Surrogate-model predictions for known or invented materials (not simulated directly)

We ran ML-r2SCAN+rVV10 on SrZnF4 (101) covered by RbErS2 (10-14) and found that its smallest cross-interface atomic separation is 2.16 angstrom.
We ran ML-r²SCAN on La3Ni2In3 (#63) and found that its elastic modulus c44 is 19.8 GPa.